Crystal	Symmetry	Method	F_vib(50 K) [meV/atom]
YSn2	I41/amd, #141	ML-DFT (r2SCAN)	19.0